Estimates for ideal, clean interfaces

- tetragonal TiAlN₂(001) [rock salt (100)] on top of hexagonal Mg(101̄1): ML-estimated r²SCAN+rVV10 work of separation 1.65 J/m²